Hint: SnBrF has an ML-estimated elastic constant C13 of 5.7 gigapascals.